Compound & Space group & Functional & Largest magnetic moment from the spin density integrated over an atomic sphere [Bohr magnetons] \\
\hline
CeCu2I8 (cerium copper iodide) & C2/m, monoclinic & ML-r2SCAN+U+rVV10 & 0.80 \\
Mn$_3$YbO$_5$ & #11 & ML-r2SCAN+U & 3.99 \\